At the ML-HSE06 level, Mg14FeVO16 (Pmmm) shows a high-frequency relative permittivity of 3.23.

According to ML-HSE06, monoclinic Al₂Ge₅O₁₃ (C2/c) has a high-frequency relative permittivity of 3.54.

At the ML-r2SCAN level, orthorhombic Ca₂Ga₂O₅ (Pbca) shows a r2SCAN high-frequency relative permittivity of 3.38.

According to ML-HSE06, Gd2NiIrO6 (P21/c) has a high-frequency relative permittivity of 5.71.

According to ML-r2SCAN, hexagonal YCdAsSe (P6₃mc) has a r2SCAN high-frequency relative permittivity of 9.0.

At the ML-r2SCAN+U and HSE06 level, monoclinic Co₂Nb₂O₇ (C2/m) shows a high-frequency relative permittivity of 4.08.

At the ML-HSE06 level, tetragonal Mg₃P₂Se₈ (P4̄n2) shows a high-frequency relative permittivity of 4.92.

At the ML-r2SCAN level, monoclinic Cd₂In₂Se₅ (C2) shows a r2SCAN high-frequency relative permittivity of 6.68.